* Cl4Li2Rb2U (I4/mmm): ML-r2SCAN+U VB1–VB2 splitting in the spin channel of the VBM 0.033 eV
* Rh2Cr3O12 (Fddd): ML-r2SCAN mh* (∥ c) 5.7 m₀
* Co2CuSr (Cmcm): ML-r2SCAN ε2^inter(2 eV) 14.8
* film of Fm-3m rubidium chloride (100) on F-43m boron phosphide (100): ML-r2SCAN+rVV10 with HSE06 band edges CBM of RbCl relative to BP 2.93 eV
* Co15Ge3In24Pd10 (Immm): ML-r2SCAN ρ 9.3 g/cm3
* Ba9HfIr6PoPt3 (Pmmn): ML-r2SCAN elastic tensor component C13 32 GPa
* glassy Si–K–O (23.9 at.% Si, 18.8 at.% K and 57.3 at.% O): ML-r2SCAN+rVV10 (remark: a learned potential made the glass) bond length (mean) 2.306 Å
* BaGa2Si3 (P21/c): ML-r2SCAN shifted to the HSE06 gap coefficient of direct absorption for 589 nm light 38.6 per μm
* MnCuGe2Pt2Se7 (P1): ML-r2SCAN+rVV10 magnetic moment 0.011 μ_B/atom
* N4SiWZn (Pna21): ML-r2SCAN vibrational Helmholtz free energy at 1000 K -159 meV atom⁻¹
* K3Na3MnBr8 (R-3m): ML-r2SCAN+U+rVV10 shifted to the HSE06 gap double refraction for 589 nm light 0.0067
* Br2Hg3I6Zn (P21): ML-r2SCAN+rVV10 shifted to the HSE06 gap theoretical maximum power conversion efficiency of a 0.5 μm thick solar cell from direct absorption 5.7 %